Surrogate-model predictions

## CaF2 (space group Fm-3m), C on Ca's site next to Si on Ca's site
ML-HSE06 results
remark: shallow levels aren't counted
transition level above valence band (+5/+4): 0.17 eV

## hexagonal La2O3 (space group P-3m1), N_i defect directly beside K occupying one La site
ML-predicted HSE06 results
binding energy (positive if they attract) (K_La(-2) + N_i(0) → K_La–N_i(-2)): 0.34 eV

## c-Si, C on Si's site next to Sc on Si's site
ML-HSE06 results
remark: shallow levels aren't counted
ε(0/-1) referenced to the valence band edge: 0.28 eV

## zinc-blende InP, mobile interstitial Ru carrying total charge +1
ML-r2SCAN results
kinetic barrier to long-range diffusion: 0.84 eV